Estimates for ideal, clean interfaces

crystal & theory & work of interfacial separation [J m⁻²] \\
\hline
NbRh$_{3}$(111) covered by LaCd(100) & ML-r2SCAN+rVV10 & 3.48 \\
Sr(0001) covered by Gd$_{2}$BiO$_{2}$(101) & ML-r2SCAN+rVV10 & 1.57 \\